Neural-network predictions for real and hypothetical materials:

When tetragonal In₂MnO₄ in P4₃ is calculated with ML-DFT-r2SCAN, the predicted band-gap energy is 0.24 eV. We ran ML-r²SCAN+rVV10 on the ZrTe₂–ML SnSe interface and found that its work of adhesion W_adh for rigid separation is 0.34 J m-2. When orthorhombic ZnAl₂GeSe₆ in P2₁2₁2 is calculated with ML-r²SCAN+rVV10 (remark: without LO-TO splitting), the highest optical phonon frequency at Γ is 397 1/cm. We ran ML-DFT-r2SCAN on triclinic Ba₄LuSbO₄ in P-1 (remark: without LO-TO splitting) and found that its highest optical phonon frequency at Γ is 526 1/cm. We ran ML-DFT-PBEsol on EuMnCr2BiSb in P3m1 and found that its electron-phonon resistivity at 300 K is 70 μΩ·cm. We ran ML-r²SCAN with hybrid band edges on amorphous Si0.7Be0.3O1.7 on 4H-SiC (remark: a learned potential made the glass; this method failed a lab check) and found that its conduction band offset (barrier for electrons) is 2.80 eV. We ran ML-DFT-r2SCAN on cubic YSc₃Si₂₀ in I-43m and found that its plasma frequency is 1.76 eV. We ran ML-r²SCAN with HSE06 band edges on F_O in ferroelectric orthorhombic hafnium dioxide (under the most favorable growth conditions for the defect) (remark: further charges may be stable) and found that its midgap formation energy is -1.41 eV. We ran ML-DFT-r2SCAN on orthorhombic PrCo₁₀Ga₃ in Fmm2 and found that its electron-phonon resistivity at 300 K is 42.9 μΩ·cm. When V_Ca× in orthorhombic Pa₂CaAu₃ in Imm2 (Ca-rich conditions) is calculated with ML-DFT-r2SCAN, the ΔEf is 2.42 eV. We ran ML-DFT-r2SCAN on a dilute S solute in tetragonal Sn (elemental tin) in I4₁/amd and found that its impurity solution energy relative to its pure element is 0.02 eV. When orthorhombic Tl₂Pd₃Se₄ in Fmmm is calculated with ML-DFT-HSE06, the predicted band-gap energy is 0.58 eV. We ran ML-r²SCAN+U and HSE06 on Mn3WO6 in R-3 and found that its static relative permittivity is 30.6. When a La₀.₅Y₀.₅ScO₃/LaGaO₃ heterostructure on a (001) KTaO₃ substrate is calculated with an ML model of a dielectric-dependent hybrid + SOC (remark: this method failed a lab check), the hole barrier from La₀.₅Y₀.₅ScO₃ into LaGaO₃ is -0.03 eV. When orthorhombic NdRhO₃ in Pnma is calculated with ML-DD-r²SCANH with spin-orbit coupling (remark: 4f levels left out), the predicted band-gap energy is 2.10 eV. When a (10-1)-oriented surface of monoclinic Zn₂SiGeAs₄ in C2/c is calculated with ML-DFT-r2SCAN, the surface energy per unit area is 0.73 J m-2. When monoclinic InNi₆Pt₅Rh₂ in C2/m is calculated with ML-DFT-r2SCAN, the predicted band-gap energy is 0.00 eV. When monoclinic ScNi₂O₂ in C2/c is calculated with ML-DFT-r2SCAN, the elastic shear modulus is 48.6 GPa. We ran ML-r²SCAN+rVV10 on a-Ga₄₅In₁₄Se₄₁ (remark: a learned potential made the glass) and found that its mass density is 5.31 g/cm^3. When a (101)-oriented surface of orthorhombic YCo₂SbN in Cmcm is calculated with ML-DFT-r2SCAN, the work function is 3.77 eV. We ran ML-evGW0 on monoclinic GaAl₂As₃ in Cc and found that its predicted band-gap energy is 2.45 eV. We ran ML-r²SCAN+rVV10 on a-Sn₉As₅₀S₄₁ (remark: a learned potential made the glass) and found that its modulus of elasticity in tension is 21.4 GPa. When a crystalline YC gate electrode on amorphous HfSiO₄, with 4.5 O/nm² at the interface is calculated with ML-DFT-r2SCAN (remark: a learned potential made the glass), the work of adhesion Wad for rigid separation is 2.37 J m-2. We ran ML-DFT-HSE06 on Te_Sb in hexagonal Rb₃Sb (trirubidium antimonide) in P6₃/mmc (remark: further charges may be stable) and found that its trap level Et − Ev (0/1+) is 0.62 eV. When a (130)-oriented surface of orthorhombic RbKSiO₃ in Cmcm is calculated with ML-DFT-r2SCAN, the surface energy per unit area is 0.43 J m-2. We ran ML-r²SCAN+rVV10 on a-Si₂₅Te₅₁Se₂₄ (remark: a learned potential made the glass) and found that its formation energy is -0.10 eV/atom. When a-SiO₂/WO_x/a-HfO₂ is calculated with ML-DFT-r2SCAN (remark: a learned potential made the glass; this method failed a lab check; the HfO2 is largely crystalline), the Vt shift is -0.222 V. We ran ML-DFT-HSE06 on Sr2BiSbO6 in Fm-3m and found that its high-frequency dielectric constant is 4.33. We ran ML-r²SCAN+U on Ni and Pt on each other's sites in rhombohedral Ge₃NiPtO₆ in R-3c (charge: 0) and found that its formation energy of a pair of neighbouring anti-site defects is 1.32 eV. We ran ML-DFT-r2SCAN on Tc and Ti on each other's sites in orthorhombic TiTc₃O₈ in Immm (charge: 0) and found that its formation energy of a pair of neighbouring anti-site defects is -0.07 eV. When 2L-NiRhTe₄ is calculated with ML-r²SCAN+rVV10 (remark: this method failed a lab check), the reversible work of separation per unit interface area is 0.741 J m-2. When Li and Mg on each other's sites in LiMg2AlTe4 in I-42m (charge: 0) is calculated with ML-r²SCAN+rVV10, the formation energy of a pair of neighbouring anti-site defects is 0.43 eV.